Estimated by a model fitted to DFT

When the Zr-Co pair (Zr_Hf–Co_i) in m-hafnia is calculated with ML-estimated HSE06 hybrid DFT (remark: shallow levels aren't counted), the (-/2-) thermodynamic transition level below the conduction band edge is 0.07 eV.